1. MnBi2Te4 bilayer: ML-r²SCAN+rVV10 (remark: this method failed a lab check) work of adhesion 0.30 J/m^2
2. amorphous Ti0.8Y0.2O1.9 on top of Si: ML-r²SCAN with hybrid band edges (remark: a learned potential made the glass; this method failed a lab check) electron tunneling barrier 0.3 eV